# Machine-learning estimates for real and hypothetical materials (not simulated directly)

ML-r²SCAN with hybrid band edges gives Si with a Ta0.6Lu0.4O1.8N0.2 overlayer (remark: a learned potential made the glass; this method failed a lab check) an electron barrier of 0.85 eV.

ML-r²SCAN with hybrid band edges predicts that GaN with a Ta0.7Sm0.3O2.2 overlayer (remark: a learned potential made the glass; this method failed a lab check; 4f levels left out) has an electron barrier of 1.53 eV.

ML-r²SCAN with hybrid band edges predicts that InGaAs2 with a Si0.8P0.2O2.1 overlayer (remark: a learned potential made the glass; this method failed a lab check) has an electron barrier of 4.63 eV.

ML-r²SCAN with hybrid band edges predicts that GaN with a Ta0.7Sc0.3O2.2 overlayer (remark: a learned potential made the glass; this method failed a lab check) has an electron barrier of 1.51 eV.